Estimates, from a fitted model

The ML-estimated bandgap of KCeGeO₄ lies near 3.07 eV.